# Output of a DFT surrogate for materials that may not exist (not simulated directly)

Q: What does ML-r²SCAN+rVV10 give for a-Te-Ge-Se (21 at.% Ge and 20 at.% Se, balance Te) (remark: a learned potential made the glass)?
A: The formation energy is 0.0 eV/atom.

Q: What does ML-r²SCAN+rVV10 give for amorphous zirconium hafnium yttrium titanium oxide (Zr0.38Hf0.33Y0.17Ti0.12O1.915) (remark: a learned potential made the glass)?
A: The formation energy is -3.7 eV/atom.